Task: estimate the ML-r²SCAN result for MgNiRh2N (Pmmn).
Answer: interband ε2 (0.5 eV) 69

Q: What does ML-r²SCAN give for Ca3Hg2In2 (C2/m)?
A: The interband ε2 (0.5 eV) is 47.

Q: What does ML-r²SCAN give for LaAu3Sn4 intermetallic (P4/mmm)?
A: The interband ε2 (0.5 eV) is 75.

Q: What does ML-r²SCAN give for MnNi6MoP2 (P21/m)?
A: The interband ε2 (0.5 eV) is 70.

Task: estimate the ML-r²SCAN result for Hf2Y2Ge2N (C2/m).
Answer: interband ε2 (0.5 eV) 35.9

Task: estimate the ML-r2SCAN+rVV10 result for Ta2PdTe6 (I41/a).
Answer: interband ε2 (0.5 eV) 18.2

Task: estimate the ML-r²SCAN result for Co5In2GaB2 (cobalt indium gallium boride) (R-3m).
Answer: interband ε2 (0.5 eV) 39.2

Q: What does ML-r²SCAN give for ordered Zr1.5Ti0.5Cu (Fd-3m)?
A: The interband ε2 (0.5 eV) is 93.